Q: What does ML-r2SCAN give for Sc2GeAl (P4/mmm)?
A: The N(EF) is 0.513 per eV per atom.

Task: estimate the ML-r2SCAN result for HfCu2Si2 (Cmcm).
Answer: interband imaginary permittivity ε″ at 1.5 eV 27.1

Task: estimate the ML-r2SCAN+U result for La4TiNi2IrO12 (Fm-3m).
Answer: E(VB) − E(VB−1) in the spin channel of the valence-band maximum 0.011 eV

Q: What does ML-r2SCAN+rVV10 shifted to the HSE06 gap give for RbDy2Ag3Te5 (Cmcm)?
A: The refractive index along the c axis at 589 nm is 3.61.

Task: estimate the ML-r2SCAN result for LaNdSn2O7 (Imma).
Answer: volume 13.7 Å³/atom

Task: estimate the ML-r2SCAN shifted to the HSE06 gap result for NaLiNpF6 (P-31c).
Answer: photon energy at which the direct absorption coefficient reaches 1 μm⁻¹ 5.64 eV

Task: estimate the ML-r2SCAN with HSE06's shift result for amorphous aluminum-hydrogen (50 at.% Al and 50 at.% H, density 1.923 g/cm³) (remark: a learned potential made the glass; this method failed a lab check).
Answer: n(633 nm) 2.73

Q: What does ML-r2SCAN with HSE06 band edges give for an As_{Cd} center in CdGeAs2 (I-42d) (at the allowed chemical potentials that minimize its formation energy) (remark: further charges may be stable)?
A: The E_f(q = +1, EF = E_VBM) is 1.14 eV.

Task: estimate the ML-r2SCAN + SOC result for Ca2NiSn3F12 (Fddd).
Answer: spin-splitting coefficient α for conduction electrons 0.0000 eV Å

Task: estimate the ML-r2SCAN result for SrAl4Ge3 (P4/mmm).
Answer: Poisson's ratio ν 0.299

Q: What does ML-r2SCAN give for BaIrBiMgO6 (F-43m)?
A: The interband imaginary permittivity ε″ at 0.75 eV is 6.3.

Q: What does ML-r2SCAN give for Nb2VZn (P4/mmm)?
A: The lightness (L*) is 80.3.